Learned estimates of DFT results (not calculations):

| compound | symmetry | system | theory | remark | result |
|---|---|---|---|---|---|
| cubic BaZrO3 | Pm-3m | vanadium incorporated on the Zr sublattice | ML-r2SCAN with HSE06 band edges | further charges may be stable | (1+/0) CTL below the CBM 2.55 eV |
| CaLaAgPo3 | P212121 | - | ML-r2SCAN shifted to the HSE06 gap | - | ideal solar cell efficiency for a 0.5 μm thick absorber with direct absorption only 24.4 % |